Estimated by a model fitted to DFT

| Formula | Symmetry | Case | Method | Remark | Result |
|---|---|---|---|---|---|
| monoclinic ZrO2 | P21/c, no. 14 | P on the O site adjacent to Re on the Zr site (P_O–Re_Zr) | surrogate HSE06 | shallow levels aren't counted | trap level Et − Ev (-2/-3) 5.1 eV |
| cubic Y2O3 | Ia-3 | S on O's site next to S on O's site | ML-estimated HSE06 | shallow levels aren't counted | trap level Et − Ev (+5/+4) 0.09 eV |
| wurtzite AlN | P63mc, no. 186 | C on the N site adjacent to Fe on the Al site (C_N–Fe_Al) | estimated HSE06 | shallow levels aren't counted | trap level Et − Ev (-1/-2) 4.46 eV |
| beta-Si3N4 | P63/m, no. 176 | Si monovacancy adjacent to Na in an interstitial position (V_Si–Na_i) | estimated HSE06 | shallow levels aren't counted | trap level Et − Ev (-2/-3) 2.48 eV |
| corundum (Al2O3) | - | Cu on the Al site adjacent to Hf on the Al site (Cu_Al–Hf_Al) | estimated HSE06 | shallow levels aren't counted | trap level Et − Ev (-2/-3) 7.91 eV |
| ceria (CeO2) | Fm-3m, no. 225 | Y on the Ce site adjacent to Zr on the Ce site (Y_Ce–Zr_Ce) | ML-predicted HSE06 | shallow levels aren't counted | trap level Et − Ev (+1/0) 0.82 eV |
| sinoite (Si2N2O) | - | I on the N site adjacent to a N monovacancy (I_N–V_N) | surrogate HSE06 | shallow levels aren't counted | trap level Et − Ev (-2/-3) 6.59 eV |
| ZB InP | - | As on the In site adjacent to O on the P site (As_In–O_P) | ML-predicted HSE06 | shallow levels aren't counted | trap level Et − Ev (0/-1) 1.31 eV |
| hafnon (HfSiO4) | - | Mg on the Hf site adjacent to Mg on the Hf site (Mg_Hf–Mg_Hf) | estimated HSE06 | shallow levels aren't counted | trap level Et − Ev (+1/0) 0.15 eV |
| hexagonal La2O3 | - | Sb on the La site adjacent to an O monovacancy (Sb_La–V_O) | surrogate HSE06 | shallow levels aren't counted | trap level Et − Ev (-3/-4) 4.94 eV |
| monoclinic Ga2O3 | - | Ba on the Ga site adjacent to Cr in an interstitial position (Ba_Ga–Cr_i) | estimated HSE06 | shallow levels aren't counted | trap level Et − Ev (0/-1) 4.11 eV |
| wurtzite GaN | P63mc, no. 186 | P on the N site adjacent to O in an interstitial position (P_N–O_i) | ML-predicted HSE06 | shallow levels aren't counted | trap level Et − Ev (+2/0) 0.98 eV |